Machine-learning estimates for known or invented materials (not simulated directly):

We ran an ML model of a learned potential on a-Si₂₉.₉Mg₁₀O₄₀.₉N₁₉.₂ and found that its density is 2.66 g/cm^3.
When amorphous gallium-silicon-tellurium-selenium (7 at.% Ga, 5 at.% Si, 50 at.% Te and 38 at.% Se) is calculated with an ML model of a learned potential, the density is 4.95 g/cm^3.
When amorphous antimony-selenium (32 at.% Sb and 68 at.% Se) is calculated with an ML model of a learned potential, the density is 5.15 g/cm^3.
When a-Si₂₅.₃Al₁₂.₁Y₁.₆O₄₀.₉N₂₀.₁ is calculated with an ML model of a learned potential, the density is 2.82 g/cm^3.